# Learned estimates of DFT results for materials that may not exist

ML-DFT (r2SCAN) predicts that rhombohedral Fe₂AlC (R3m) has a dielectric loss factor ε″ at 633 nm wavelength of 18.7.

ML-DFT (r2SCAN) gives monoclinic CuPtSn₄ (C2/m) a spin-orbit-corrected cohesive energy E_coh of 3.65 eV/atom.

ML-DFT (r2SCAN) predicts that tetragonal RhGe₂ (I4/mcm) has an ε_2^inter(0.5 eV) of 41.5.

ML-DFT (r2SCAN) gives Sr3RhCu (P21/m) an optical reflectivity R at 650 nm of 49.2 %.

ML-DFT (r2SCAN) predicts that orthorhombic BaLa₂MnN₄ (Cmcm) has a C66 of 45.7 GPa.

ML-r2SCAN+U+rVV10 gives trigonal BaBiCoCl₆ (P3̄1c) a magnon band width of 0.52 meV.

ML-DFT (r2SCAN) gives SrAu2Ge2 (C2/m) an unscreened Drude plasma energy of 5.19 eV.

ML-r2SCAN+rVV10 predicts that monoclinic TaNb₅BiTe₃Se₆ (C2) has a C33 of 140 GPa.